Estimates, from a fitted model

# ML-estimated enthalpy of formation [eV/atom]; ML-estimated volume per atom [Å³]
Cs2Y3Pu9Th4Se30 is -1.90, 27.3
PuCd3 is -0.25, 23.3
PuSe<sub>2</sub> (plutonium diselenide) is -1.62, 23.3
Rb<sub>2</sub>S<sub>4</sub>U is -1.57, 30.0
Th<sub>3</sub>Ge<sub>3</sub>P<sub>8</sub> is -0.83, 21.7
U5Sn3 (P63/mcm) is -0.30, 26.4
U<sub>2</sub>GeH<sub>4</sub>O<sub>10</sub> is -2.24, 12.77
UAu is -0.36, 22.2